Surrogate-model predictions

surrogate r2SCAN+rVV10 predicts that a zinc(0001)/Si-terminated pentamolybdenum trisilicide (110) stack (remark: this method has passed no lab check, and failed one on pairs that react) has a work of separation of 1.82 J/m².
surrogate r2SCAN+rVV10 gives a gold(111)/barium fluoride (111) stack (remark: this method failed a lab check: a work of adhesion's change between two substrates) a work of separation of 0.46 J/m².
surrogate r2SCAN+rVV10 gives the hexagonal tungsten carbide (10-10)/orthorhombic copper diselenide (001) interface a work of separation of 1.53 J/m².
surrogate r2SCAN+rVV10 predicts that P4/mcc NbTe4(100) on Cmc21 WP2(010) has a work of separation of 0.4 J/m².
surrogate r2SCAN+rVV10 gives P-6m2 WN(0001) on P63/mmc MoTe2(0001) (remark: this method failed a lab check: work of separation) a work of separation of 1.72 J/m².
surrogate r2SCAN+rVV10 predicts that the tetragonal ditantalum silicide (101)/tin selenide (100) (Pnma) interface (remark: this method failed a lab check: work of separation) has a work of separation of 1.8 J/m².
surrogate r2SCAN+rVV10 gives the orthorhombic scandium monogermanide (111)/cubic Ti<sub>3</sub>InN(100) interface a work of separation of 2.79 J/m².
surrogate r2SCAN+rVV10 gives the monoclinic Cu<sub>2</sub>SiSe<sub>3</sub>(010)/monoclinic hafnium triselenide (10-1) interface a work of separation of 0.39 J/m².